Surrogate-model predictions (not first-principles results).

ML-r²SCAN run on LaDy7Nb8O32 (space group C2) finished: G = 59 GPa
ML-r²SCAN+rVV10 run on Na6Sr4Zn9Si3As15 (space group Pm, No. 6) finished: G = 30 GPa